Estimates only: a machine-learned model predicted what each named method would give, and no value below is a calculation or measurement. Some random noise has been added.

Based on surrogate r2SCAN, the dopant segregation energy for amorphous Ga2O3 on Si(001) with a single B atom replacing Si at the interface (remark: an idealized interface; a learned potential made the glass) is estimated at 0.2 eV.
Based on surrogate r2SCAN+rVV10, the relaxed adhesion energy (work per area to split the interface, minimized over which surface keeps the impurity) for Sn(100) on rock salt-type ZrN(110) with Si at a coverage of 0.85 ML between them (remark: this method has passed no lab check, and failed one on pairs that react) is estimated at about 1.4 J/m2.
At the surrogate HSE06 level, the total binding energy for a vacancy decorated with one Se and one B on adjacent substitutional sites in silicon (remark: all defects neutral) is 3.4 eV.
Next is one Hf atom in an interstitial position located at the Si(001)/YRh2 boundary (remark: an idealized interface), where surrogate r2SCAN puts the interfacial segregation energy (energy at the preferred interface site, taking the semiconductor interior as zero) at about -2.8 eV.
